ML-r2SCAN predicts that non-crystalline Al–Na–O (39 at.% Al, 1.6 at.% Na and 59.3 at.% O) (remark: a learned potential made the glass) has an εs of 8.4. ML-r2SCAN predicts that amorphous Ge20Sn8Te51Se21 (remark: a learned potential made the glass) has an εs of 24.4. ML-r2SCAN predicts that non-crystalline Zr–Ta–Ba–O (29.2 at.% Zr, 2.4 at.% Ta, 2 at.% Ba and 66.4 at.% O) (remark: a learned potential made the glass) has an εs of 22.8. ML-r2SCAN predicts that non-crystalline GeAsSe (atomic ratio Ge:As:Se = 21:21:58) (remark: a learned potential made the glass) has an εs of 9.7. ML-r2SCAN predicts that non-crystalline B–Si–W–Sc–O (11.4 at.% B, 11.1 at.% Si, 7 at.% W, 4 at.% Sc and 66.4 at.% O) (remark: a learned potential made the glass) has an εs of 5.81. ML-r2SCAN predicts that amorphous Sn62Zn20As18 oxide (remark: a learned potential made the glass) has an εs of 13.7. ML-r2SCAN gives non-crystalline La–Si–Hf–O (21.4 at.% La, 12.5 at.% Si, 3 at.% Hf and 63.1 at.% O) (remark: a learned potential made the glass) an εs of 17.2. ML-r2SCAN predicts that amorphous Sr57Ga24Si19 oxide (remark: a learned potential made the glass) has an εs of 11.4. ML-r2SCAN gives amorphous P55La45 oxide (remark: a learned potential made the glass) an εs of 12.1. ML-r2SCAN gives amorphous B59Sb41 oxide (remark: a learned potential made the glass) an εs of 8.6. ML-r2SCAN predicts that non-crystalline Hf–Al–O–N (32.3 at.% Hf, 6.2 at.% Al, 36.9 at.% O and 24.6 at.% N) (remark: a learned potential made the glass) has an εs of 21.9. ML-r2SCAN predicts that non-crystalline GeSiTeSe (atomic ratio Ge:Si:Te:Se = 32:33:11:24) (remark: a learned potential made the glass) has an εs of 15.3. ML-r2SCAN gives non-crystalline YCN (atomic ratio Y:C:N = 35:20:45, 3.137 g/cc) (remark: a learned potential made the glass) an εs of 16.6. ML-r2SCAN predicts that amorphous In9Se77S14 (remark: a learned potential made the glass) has an εs of 10.2. ML-r2SCAN gives amorphous Al68Si23Hf9 oxide (remark: a learned potential made the glass) an εs of 8.1. ML-r2SCAN predicts that non-crystalline Al–P–Mg–Si–O (27.4 at.% Al, 4.6 at.% P, 4.2 at.% Mg, 2.3 at.% Si and 61.5 at.% O) (remark: a learned potential made the glass) has an εs of 7.44. ML-r2SCAN gives non-crystalline La–Hf–O (28.1 at.% La, 9.9 at.% Hf and 62 at.% O) (remark: a learned potential made the glass) an εs of 24.7. ML-r2SCAN gives amorphous Sn41Sb40Zn12P7 oxide (remark: a learned potential made the glass) an εs of 13.7. ML-r2SCAN gives non-crystalline Bi–Ti–O (30.3 at.% Bi, 8.1 at.% Ti and 61.6 at.% O) (remark: a learned potential made the glass) an εs of 28.1. ML-r2SCAN predicts that non-crystalline Zn–In–Si–Sn–O (16.5 at.% Zn, 14 at.% In, 7.8 at.% Si, 2.9 at.% Sn and 58.8 at.% O) (remark: a learned potential made the glass) has an εs of 12.4. ML-r2SCAN predicts that non-crystalline Nb–Mg–Sn–Zn–O (15.9 at.% Nb, 8.6 at.% Mg, 7.2 at.% Sn, 2.8 at.% Zn and 65.5 at.% O) (remark: a learned potential made the glass) has an εs of 17.7. ML-r2SCAN predicts that non-crystalline Nb–Bi–La–Zn–O (14.5 at.% Nb, 8.1 at.% Bi, 7.1 at.% La, 5.7 at.% Zn and 64.7 at.% O) (remark: a learned potential made the glass) has an εs of 24.7. ML-r2SCAN predicts that non-crystalline Ta–Pb–Ge–O (17.7 at.% Ta, 11.3 at.% Pb, 5.1 at.% Ge and 65.9 at.% O) (remark: a learned potential made the glass) has an εs of 18.3. ML-r2SCAN gives non-crystalline Zr–Al–Si–O (21.5 at.% Zr, 11.6 at.% Al, 2.1 at.% Si and 64.7 at.% O) (remark: a learned potential made the glass) an εs of 17.4. ML-r2SCAN gives non-crystalline In–B–O (23.6 at.% In, 16.4 at.% B and 60 at.% O) (remark: a learned potential made the glass) an εs of 11.6. ML-r2SCAN predicts that non-crystalline Hf–Al–O–N (34.7 at.% Hf, 3.4 at.% Al, 36.5 at.% O and 25.4 at.% N) (remark: a learned potential made the glass) has an εs of 23.0. ML-r2SCAN predicts that non-crystalline Hf–Si–Ti–O (14.7 at.% Hf, 14 at.% Si, 4.7 at.% Ti and 66.7 at.% O) (remark: a learned potential made the glass) has an εs of 10.8. ML-r2SCAN gives non-crystalline Si–K–Na–O (25.3 at.% Si, 10.8 at.% K, 5.4 at.% Na and 58.6 at.% O) (remark: a learned potential made the glass) an εs of 5.75. ML-r2SCAN predicts that amorphous Mg30Si15Te31Se24 (remark: a learned potential made the glass) has an εs of 11.2. ML-r2SCAN predicts that non-crystalline La–Y–O (24.8 at.% La, 15.2 at.% Y and 60 at.% O) (remark: a learned potential made the glass) has an εs of 23.2. ML-r2SCAN gives non-crystalline B–Si–Al–Ge–O (11.9 at.% B, 11.5 at.% Si, 11.5 at.% Al, 2.2 at.% Ge and 62.8 at.% O) (remark: a learned potential made the glass) an εs of 4.77. ML-r2SCAN gives non-crystalline La–Hf–O (18.6 at.% La, 17.9 at.% Hf and 63.6 at.% O) (remark: a learned potential made the glass) an εs of 22.4.